ML estimates for possibly hypothetical materials (not first-principles results).

| Compound | Space group | Theory | Result |
|---|---|---|---|
| Zn(0001) bonded to SrO(001) | - | ML-r²SCAN+rVV10 with HSE06 band edges | barrier height Φ$_{Bn}$ 2.18 eV |
| Ni1 Pt2 Ru8 Sc11 Zr2 | P4/mmm, no. 123 | ML-r2SCAN | shear modulus μ 67 GPa |